crystal, symmetry, method, result
Rb2OHBr, P21/m, ML-r2SCAN+rVV10, energy of the next conduction band above the lowest one 1.53 eV
WGa2Ba3O9, Immm, ML-r2SCAN, hole Fröhlich coupling constant 3.7